Formula  Method  Remark  ΔEf [eV atom⁻¹]
amorphous As12Se58S30  ML-r2SCAN+rVV10  a learned potential made the glass  0.07
Hf0.73Ti0.2Ta0.07O2.04 glass  ML-r2SCAN+rVV10  a learned potential made the glass  -3.61
Zn0.43B0.3W0.27O1.69 glass  ML-r2SCAN+rVV10  a learned potential made the glass  -2.12
In0.51Ta0.49O1.99 glass  ML-r2SCAN+rVV10  a learned potential made the glass  -2.52
silicon aluminum oxynitride glass (Al/(Si+Al) = 0.17, N/(N+O) = 0.31)  ML-r2SCAN+rVV10  a learned potential made the glass  -2.31
amorphous S44La41Ti15 oxide  ML-r2SCAN+rVV10  a learned potential made the glass  -2.90
amorphous C72B21Si7 at 2.476 g/cm³  ML-r2SCAN+rVV10  a learned potential made the glass  0.48
non-crystalline 98SiO2·2In2O3  ML-r2SCAN+rVV10  a learned potential made the glass  -2.92
amorphous B35N56H9 at 2.640 g/cm³  ML-r2SCAN+rVV10  a learned potential made the glass  -0.95
Cu0.62N0.26Ti0.12 glass  ML-r²SCAN  a learned potential made the glass  -0.11
non-crystalline Co0.52Ta0.34Al0.14  ML-r²SCAN  a learned potential made the glass  -0.07
amorphous C35Ta19Zr33N13 at 2.777 g/cm³  ML-r2SCAN+rVV10  a learned potential made the glass  -0.49